Estimates from a network trained on simulations for possibly hypothetical materials (not simulated directly)

[ML-HSE06 + SOC] InAs0.5P0.5/InP on GaSb(001) (remark: this method failed a lab check): VBO (InAs0.5P0.5 relative to InP) = 0.12 eV